Machine-learning estimates for materials that may not exist (not calculations).

Task: estimate the ML-r²SCAN+rVV10 result for Ag2ZnGeS4 in I-4.
Answer: lattice contribution to the thermal conductivity at 300 K (directional average, single isotope per element, r2SCAN + BTE) 0.7 W m⁻¹ K⁻¹

Q: What does ML-HSE06 hybrid DFT give for Na15Al3Te12Se in #2?
A: The ion-clamped dielectric constant is 4.7.

Q: What does ML-HSE06 hybrid DFT give for Sr2BeInSb5P4 in #5?
A: The predicted bandgap energy is 0.6 eV.

Task: estimate the ML-r2SCAN meta-GGA result for Ca4Be4Fe3H22 in P-43m.
Answer: m_h* 23 m0

Task: estimate the ML-r2SCAN meta-GGA result for BaCeV2S8 in P-3m1.
Answer: m_h* 1.2 m0

Q: What does ML-r2SCAN meta-GGA give for a (111)-oriented Li2S surface in #225?
A: The ionization energy is 4.8 eV.

Q: What does ML-DFT (PBEsol) give for a (010)-oriented Na2HgPb surface in #63?
A: The vacuum work function is 3.1 eV.

Task: estimate the ML-r²SCAN with hybrid band edges result for amorphous Zr0.9Si0.1O1.45N0.36 on top of AlGaAs2 (remark: a learned potential made the glass; this method failed a lab check).
Answer: CBO (Zr0.9Si0.1O1.45N0.36 relative to AlGaAs2) 0.5 eV